Surrogate-model predictions for possibly hypothetical materials:

Ga24Te6As21P4N3 in No. 2 by ML-r2SCAN meta-GGA => high-frequency dielectric constant ε∞ (r2SCAN) 11.7
La2ScAg3 in No. 123, neutral Ag vacancy defect, Ag-rich by ML-r2SCAN meta-GGA => defect formation energy 1.05 eV
In3Te4 in No. 156 by ML-DFT (PBEsol) => bulk modulus B0 22.0 GPa
amorphous Si35.1Sr5.7O26.1N33.2 by ML-r2SCAN+rVV10 (remark: a learned potential made the glass) => mass density 3.05 g/cm3
Ti2AlN on ZnS(001) by ML-r2SCAN meta-GGA => specific interfacial energy -1.14 J/m²
amorphous Si82Y11Ta7 oxide by ML-HSE06 hybrid DFT (remark: a learned potential made the glass) => predicted Eg including tail states 5.66 eV
GaSb–In0.6875Ga0.3125As0.4375Sb0.5625 heterointerface on In0.0625Al0.9375Sb(001) by ML-HSE06+SOC (remark: this method failed a lab check) => valence band lineup (GaSb measured from In0.6875Ga0.3125As0.4375Sb0.5625) 0.21 eV
BaCu14O8 in F222 by ML-HSE06 hybrid DFT => high-frequency dielectric constant ε∞ 5.44
film of hexagonal CdSe (10-10) on cubic BN (110) by ML-r2SCAN+rVV10 (remark: this method failed a lab check) => work of separation W_sep 0.30 J/m²
amorphous Ba12.9Ti9.8Al9Si7.4O60.9 by ML-r2SCAN with HSE06's shift (remark: a learned potential made the glass; this method failed a lab check) => predicted band gap energy by the Tauc method 4.85 eV
Fr3Co2Br8 in No. 166 by ML-HSE06 hybrid DFT => predicted electronic band gap 0.00 eV
V2FeNiSn2 (110) surface in No. 122 by ML-r2SCAN meta-GGA => VBM depth below vacuum 4.65 eV